1. In3B2 (R-3c, No. 167): ML-DFT-r2SCAN lowest plasmon 12.5 eV
2. Zr4Ir3Mo (Pmm2): ML-DFT-r2SCAN Debye temperature 274 K